Estimates, from a fitted model

Columns: ML-estimated band gap [electron-volts]; ML-estimated Debye temperature θ_D [kelvin]; ML-estimated shear modulus [GPa]; ML-estimated bulk modulus [GPa]; ML-estimated atomic volume [Å³]
PdRb₂I₂Cl₄ | 1.57 140 6.9 15 31.4
Ti<sub>0.97</sub>Ge<sub>0.03</sub>O<sub>2</sub> | 3.23 725 94 210 10.77
YErFe<sub>1.8</sub>In<sub>0.2</sub>O<sub>6</sub> | 1.99 484 75 170 11.70
Zn<sub>2</sub>Bi<sub>4</sub>SeCl<sub>2</sub>O<sub>9</sub> | 3.05 237 24.2 53 16.61
K4Os2OCl10 (I4/mmm) | 1.43 166 8.0 16 26.1
AlP0.25Sb0.75 | 1.63 324 34.6 64 26.5
CrI<sub>0.8</sub>Cl<sub>1.2</sub> | 2.64 162 9.7 21 27.0
Rb2Si3HgSe8 | 2.41 162 10.6 20 28.9
Yb<sub>2</sub>ZnO<sub>4</sub> (Fd-3m, No. 227) | 4.27 399 61 150 12.98
TaAgCl6 | 3.11 129 5.8 15 25.4
Rb<sub>0.2</sub>Cs<sub>0.8</sub>Pb<sub>2</sub>Br<sub>5</sub> | 3.56 113 7.4 13 33.7
CeSbO<sub>2</sub>Br<sub>2</sub> | 2.57 207 20.1 34 22.3
Ta<sub>2</sub>Tl<sub>4</sub>O<sub>11</sub> | 2.41 306 55 160 12.98
Gd<sub>3</sub>Mg<sub>0.5</sub>Ge<sub>0.2</sub>Si<sub>0.8</sub>S<sub>7</sub> | 2.80 295 32.2 71 21.3
Ga1.99Ge0.01O3 | 4.96 563 82 190 10.42
LiAl<sub>0.03</sub>Ga<sub>0.97</sub>Si | 0.83 496 53 60 17.21
La<sub>1.8</sub>Ce<sub>0.2</sub>Ga<sub>0.33</sub>SbS<sub>5</sub> | 1.78 265 25.8 55 24.1
La<sub>3</sub>ScNiS<sub>7</sub> (P6<sub>3</sub>, No. 173) | 1.43 296 31.8 70 22.0
Ge<sub>0.9</sub>TePb<sub>0.1</sub> | 0.57 201 18.9 35 27.9
PbTe0.55Se0.35S0.005O0.095 | 0.34 165 24.0 45 30.3
BeSiAs<sub>2</sub> | 1.70 457 60 90 18.75
TeBr<sub>2</sub> | 1.91 125 7.5 13 33.8
K<sub>2</sub>Hg<sub>3</sub>Si<sub>2</sub>S<sub>8</sub> | 2.87 183 13.2 25 25.1
LiAs<sub>3</sub>PbS<sub>6</sub> | 1.93 211 14.2 26 22.7